Estimates, from a fitted model

For each compound: ML-estimated atomic volume [Å³]; ML-estimated Debye temperature [K]; ML-estimated formation enthalpy [eV/atom]; ML-estimated melting point [kelvin]; ML-estimated compression modulus [GPa]
HgBGe4N4 is 16.2, 321, -0.05, 1000, 62
Tb0.75Ho0.25 is 32, 171, -0.08, 1500, 39.1
AgSm6Te2 is 29, 191, -0.8, 1600, 53
LaP3H5NO10 is 11.3, 388, -2.1, 840, 44.8
Gd0.4Y1.6O3 is 15.0, 455, -3.9, 2500, 144
Hg0.25Cd0.75 is 22, 160, -0.03, 490, 45.2
CdSi2O6 is 12.9, 458, -2.5, 1300, 92
YBaCo3.88Fe0.12O7 is 13.6, 371, -2.1, 1800, 110
triclinic H33S4N51Cl3O4 (P1, #1) is 10.6, 274, 0.07, 370, 13.6
Cu2LiH2BAs2O10 is 10.5, 433, -1.5, 1000, 61
La4SbS2Se is 28, 248, -2.1, 2200, 74
K6Ta9Br5O2Se4 is 23, 190, -1.2, 1300, 43.5
hexagonal WMo3S7.95O0.05 (P-6m2, #187) is 17.8, 303, -1.0, 1500, 54
CuHfCsTe3 is 31, 148, -0.9, 1300, 27.5
Pt2CeGa is 19.8, 190, -1.0, 1600, 121
BaZrSe3 is 28, 223, -1.9, 1700, 61